ML-r2SCAN+rVV10 gives fcc Au(111)/cubic RuGe(100) (remark: this method failed a lab check) a work of separation of 2.45 J/m². ML-r2SCAN+rVV10 gives ZnGa2HfS6 (C2/m) an energy of formation of -1.09 eV per atom. ML-DFT (r2SCAN) gives Y2ZnGePd3 (I4/mmm) a shear modulus of 36.7 GPa. ML-DFT (r2SCAN) predicts that a (102) slab of ordered Mg0.25Zn0.75Se (I-42m) has an ionization potential of 6.12 eV.